ML estimates for possibly hypothetical materials (not calculations)

According to ML-r2SCAN+rVV10, Be₂₇PoS₂₆ (space group R3m, No. 160) (T = 300 K) has a phonon thermal conductivity of the isotopically pure crystal of 55 W/mK.